Estimated by a model fitted to DFT

According to estimated hybrid DFT (HSE06), the I–vacancy pair moving on the O sublattice in polar orthorhombic hafnium dioxide (triply positive) has a migration barrier of 2.24 eV.